{"formula": "InNi2SbPd2Se7", "sg": "R-3m, no. 166", "xc": "ML-r²SCAN", "bulk modulus [GPa]": 77}
{"formula": "MoBO3", "sg": "P6322, no. 182", "case": "(11-20) surface plane", "xc": "ML-r2SCAN+rVV10", "ionization energy [eV]": 5.25}
{"formula": "Ba3SnO(100)/CaMg2Sb2(10-11) stack", "xc": "ML-r2SCAN+rVV10 with HSE06 band edges", "remark": "this method failed a lab check", "electron barrier [eV]": 0.43}
{"formula": "film of RbNdO2(10-14) on GaGeTe(0001)", "xc": "ML-r2SCAN+rVV10", "remark": "this method failed a lab check", "work of separation [J/m²]": 0.30}
{"formula": "DyPd2Sn", "sg": "R3, no. 146", "xc": "ML-r²SCAN", "remark": "4f levels left out", "predicted band gap [eV]": 0.00}
{"formula": "film of TiB(210) on BaSe(100)", "xc": "ML-r2SCAN+rVV10", "remark": "this method failed a lab check", "work of separation [J/m²]": 1.04}
{"formula": "a-As16Sb28Se47S9", "xc": "ML-r2SCAN+D3", "remark": "a learned potential made the glass", "predicted gap without tail states [eV]": 1.51}
{"formula": "hexagonal BN(0001) on ThOTe(001)", "xc": "ML-r2SCAN+rVV10 with HSE06 band edges", "valence offset (film less substrate) [eV]": -1.28}